{"compound": "orthorhombic YRhAs", "space_group": "Pnma, no. 62", "method": "ML-DFT-r2SCAN", "mean interband ε2 from 800 to 2500 nm": 16}